Machine-learning estimates, not calculations

At the ML-predicted r2SCAN+rVV10 level, Immm Nb3B4(001) on I4/mcm Ni2B(101) shows a work of separation per unit area of 5.09 J m-2.

According to ML-predicted r2SCAN+rVV10, Bi2Se3(0001) [R-3m] deposited on BaSiO3(001) [P2_12_12_1] has a work of separation per unit area of 0.28 J m-2.

According to ML-predicted r2SCAN+rVV10, Sr(001) deposited on MoN(0001) (δ-MoN type) (remark: this method has passed no lab check, and failed one on pairs that react) has an interface separation energy of 2.48 J m-2.

According to ML-predicted r2SCAN+rVV10, HfZrO4(001) [P2_1] [ferroelectric hafnia (100)] deposited on ScAlN2(010) [Pmc2_1] [wurtzite (10-10)] has a work of separation per unit area of 2.11 J m-2.

According to ML-predicted r2SCAN+rVV10, NaH(100) [Fm-3m] deposited on K3OI(100) [Pm-3m] has a work of separation per unit area of 0.39 J m-2.

At the ML-predicted r2SCAN+rVV10 level, Pm-3m SmRh(100) on I4/mmm Gd2BiO2(101) shows a work of separation per unit area of 2.11 J m-2.

At the ML-predicted r2SCAN+rVV10 level, Be(0001) deposited on TiAl-terminated Ti3AlC(111) (antiperovskite type) (remark: this method has passed no lab check, and failed one on pairs that react) shows an interface separation energy of 3.79 J m-2.

According to ML-predicted r2SCAN+rVV10, Fm-3m Ir(100) on Pnnm CaCl2(010) (remark: this method failed a lab check: work of separation) has a work of separation per unit area of 0.9 J m-2.

At the ML-predicted r2SCAN+rVV10 level, AlTi4N3(0001) [P6_3/mmc] deposited on YB12(111) [Fm-3m] shows a work of separation per unit area of 8.31 J m-2.

At the ML-predicted r2SCAN+rVV10 level, WSi2(110) [I4/mmm] deposited on Ta5N6(0001) [P6_3/mcm] shows a work of separation per unit area of 2.92 J m-2.

According to ML-predicted r2SCAN+rVV10, NbP(001) [I4_1md] deposited on LaRh(111) [Cmcm] has a work of separation per unit area of 2.95 J m-2.

At the ML-predicted r2SCAN+rVV10 level, BaCO3(100) [Pnma] deposited on InF3(0001) [R-3c] shows a work of separation per unit area of 0.7 J m-2.

According to ML-predicted r2SCAN+rVV10, In(101) [I4/mmm] deposited on Sn(110) [I4_1/amd] has a work of separation per unit area of 1.07 J m-2.

At the ML-predicted r2SCAN+rVV10 level, SnSe(100) [Pnma] deposited on Mg2Ge(110) [Fm-3m] shows a work of separation per unit area of 0.87 J m-2.

At the ML-predicted r2SCAN+rVV10 level, K3Sb(10-10) [P6_3/mmc] deposited on HfS2(0001) [P-3m1] shows a work of separation per unit area of 0.49 J m-2.

According to ML-predicted r2SCAN+rVV10, TaP(001) [I4_1md] deposited on Hf5Si3(0001) [P6_3/mcm] has a work of separation per unit area of 4.28 J m-2.